P63/mmc Nb4AlC3(0001) on Fd-3m Si(110) | ML-r²SCAN+rVV10 with HSE06 band edges (remark: this method failed a lab check) | n-type Schottky barrier: 0.43 eV